Values estimated by a neural network.

Task: estimate the ML-r²SCAN+rVV10 result for P4/mmm FePd(101) on Pnma MoO3(100).
Answer: shortest distance across 1.89 Å